Values estimated by a neural network for possibly hypothetical materials (not simulated directly)

compound & theory & remark & energy of formation [eV per atom] \\
\hline
amorphous As40In30Se30 & ML-r2SCAN+rVV10 & a learned potential made the glass & -0.26 \\